Rough figures, taken from calculations and perturbed at random.

Approximate r2SCAN+rVV10 with HSE06 band edges Schottky barrier to the conduction band for Y2GeO5 (20-1) (C2/c) covered by MgAu (110) (Pm-3m) (remark: this method failed a lab check: a barrier's change between two metals on one substrate): 1.19 eV.
Method: approximate r2SCAN+rVV10 with HSE06 band edges; property: Schottky barrier to the conduction band; structure: the Mo (110)/TiS3 monolayer junction (remark: the sheet didn't stay whole; this method failed a lab check: a barrier's change between two contacts, against spectra); value: about 0.4 eV.
Approximate r2SCAN+rVV10 with HSE06 band edges predicts the Schottky barrier to the conduction band for the Zr (10-10)/ZrSe3 monolayer junction (remark: the sheet didn't stay whole; this method failed a lab check: a barrier's change between two contacts, against spectra) to be 0.37 eV.
The approximate r2SCAN with hybrid band edges value of the conduction band offset (BaTiO3 minus 4H-SiC) for amorphous BaTiO3 on 4H-SiC (remark: a learned potential made the glass; this method failed a lab check: barrier for electrons) is 0.5 eV.
The approximate r2SCAN+rVV10 with HSE06 band edges prediction for the Schottky barrier to the conduction band of the VTe2/ZrS2 monolayer junction (remark: this method failed a lab check: a barrier's change between two contacts, against spectra) is 0.12 eV.
Using approximate r2SCAN+rVV10 with HSE06 band edges, we find that the Schottky barrier to the conduction band for TiO2 (101) (I41/amd) covered by NiGe (101) (Pnma) (remark: this method failed a lab check: a barrier's change between two metals on one substrate) is 0.61 eV.
